Formula, Symmetry, System, Functional, Remark, Result
CsYVBr₆, "C2/c, #15", -, ML-r²SCAN+U+rVV10, -, hole effective mass 33 mₑ
"Pb₀.₅Ba₀.₅ZrO₃/Y₀.₅La₀.₅ScO₃ heterostructure, coherently strained to (001)-oriented BaSn₀.₅Ge₀.₅O₃", -, -, an ML model of a dielectric-dependent hybrid with spin–orbit coupling, this method failed a lab check, valence band offset ΔEv (positive if lower in La₀.₅Y₀.₅ScO₃) 0.56 eV
ruthenium metal, "P6₃/mmc, #194", dilute solid solution of aluminum, ML-r2SCAN, -, solution energy E_sol (elemental solute reference) -0.64 eV
SrMnF₆, "R3̄, #148", at a temperature of 300 K, ML-r2SCAN, -, lattice thermal conductivity κ_pure of isotopically pure material 1.04 W/(m·K)
Ca2H2IClO2, Pccn, -, ML-HSE06, -, high-frequency relative permittivity 3.02
monolayer Bi2Te3 on Os(10-10), -, -, ML-r²SCAN+rVV10 with HSE06 band edges, this method failed a lab check, n-type SBH -0.48 eV
Ra₄MgCr₂O₆Se₂, "P4̄m2, #115", -, ML-HSE06, -, estimated E_gap 2.42 eV
Ba solute in Ti at 450 K, -, -, ML-r2SCAN, -, GB segregation free energy -0.65 eV
ferric molybdate, "Pbcn, #60", "fluorine on the oxygen site (F_O), at the chemical potential limit most favorable to the defect", ML-r²SCAN with HSE06 band edges, further charges may be stable, defect formation enthalpy with the Fermi energy at midgap 0.01 eV
SrHf₂Si₁₁N₁₈ (100) surface, "Pca2₁, #29", -, ML-r2SCAN, -, E_vac − E_VBM 5.42 eV
"Ga₀.₉₃₇₅In₀.₀₆₂₅Sb/Ga₀.₆₂₅In₀.₃₇₅Sb heterostructure, coherently strained to (001)-oriented GaSb", -, -, ML-HSE06 with spin–orbit coupling, this method failed a lab check, valence band offset ΔEv (positive if lower in In₀.₃₇₅Ga₀.₆₂₅Sb) -0.11 eV
CaGe₂P₂, "P4₂mc, #105", -, ML-r2SCAN, -, G 32.4 GPa
Bi₂GeMoO₈, "I4̄, #82", -, ML-HSE06, -, high-frequency relative permittivity 5.44
ScTi₁₀V₂CdAu₂ (022̄1) surface, "R3, #146", -, ML-r2SCAN, -, work function φ 3.62 eV
monolayer SnSe on Co(0001), -, -, ML-r²SCAN+rVV10, -, work of separation without relaxation 2.30 J m⁻²
KBr(110)/MgGeP₂(110) heterojunction, -, -, ML-r²SCAN+rVV10 with HSE06 band edges, -, valence band offset ΔEv (positive if lower in MgGeP₂) -2.40 eV
Rb₂Y₆HfC₃O₂F₈, "C2/c, #15", -, ML-r2SCAN, -, estimated E_gap 1.48 eV
magnesium molybdate, "I4₁/a, #88", "vacancy-mediated magnesium self-diffusion, ion charge: 2, path: the easiest", ML-r²SCAN on a learned potential's paths, -, migration barrier 1.50 eV
CsHf2N3, P-3m1, -, ML-HSE06, -, estimated E_gap 2.16 eV
Co₆Ru₇Al₁₆ (210) surface, "Fm3̄m, #225", -, ML-r2SCAN, -, surface energy 2.29 J m⁻²
Pt₂Ge(101̄0)/HgF₂(111) interface, -, -, ML-r²SCAN+rVV10 with HSE06 band edges, this method failed a lab check, n-type SBH -0.05 eV
TiC on c-BN(001), -, -, ML-r²SCAN with HSE06 band edges, this method failed a lab check, n-type SBH 2.46 eV
Cd₄TeSeS₂, "I4̄2m, #121", yttrium on the cadmium site (Y_Cd), ML-r²SCAN+rVV10 with HSE06 band edges, further charges may be stable, (1+/0) thermodynamic transition level above the valence band edge 1.57 eV
YScSe₃ (001) surface, "C2, #5", -, ML-RPBE, -, RPBE ΔE_ads(*H) 0.89 eV